Surrogate-model predictions

Formula	Functional	Remark	Work of separation [J/m²]
KBr(001) (rock salt structure)/Ta(110) interface	ML-estimated r2SCAN+rVV10	this method failed a lab check: a work of adhesion's change between two substrates	0.48
orthorhombic Ag2BaSnS4(001) grown on monoclinic La2SiO5(100)	ML-estimated r2SCAN+rVV10	-	0.7
cubic TmAu(110) grown on orthorhombic Ru4Si3(010)	ML-estimated r2SCAN+rVV10	-	3.26
orthorhombic Pd3Te2(021) grown on delafossite PtCoO2(0001)	ML-estimated r2SCAN+rVV10	-	3.75
orthorhombic CuSe2(010) grown on trigonal CaZn2As2(0001)	ML-estimated r2SCAN+rVV10	this method failed a lab check: work of separation	0.58
MoSi2-type OsAl2(001) grown on rhombohedral RbHoSe2(11-20)	ML-estimated r2SCAN+rVV10	-	0.98
trigonal Ni2In3(01-11) grown on trigonal CaCd2As2(0001)	ML-estimated r2SCAN+rVV10	this method failed a lab check: work of separation	1.08
tetragonal CsAgO(101) grown on rhombohedral CaPtF6(01-12)	ML-estimated r2SCAN+rVV10	-	0.67
cubic NiAl(110) grown on hexagonal Ti3Se4(10-10)	ML-estimated r2SCAN+rVV10	-	1.4
B1 HoS(100) grown on tetragonal ZrH2(101)	ML-estimated r2SCAN+rVV10	-	1.31
orthorhombic FeAl6(100) grown on α-Tl(10-11)	ML-estimated r2SCAN+rVV10	-	1.11
ε-Ni3N(0001) grown on tetragonal CoPt(001)	ML-estimated r2SCAN+rVV10	-	4.42
cubic InSb(110) grown on hexagonal Na3Sb(0001)	ML-estimated r2SCAN+rVV10	-	0.49
NaCl-type GdSb(100) grown on hexagonal CuS(0001)	ML-estimated r2SCAN+rVV10	-	1.73
Fm-3m ThN(111) on Pm-3m NdHg(100)	ML-estimated r2SCAN+rVV10	-	2.55
Pmc21 InGaN2(100) [wurtzite (11-20)] on P41212 MgAs4(100)	ML-estimated r2SCAN+rVV10	-	1.14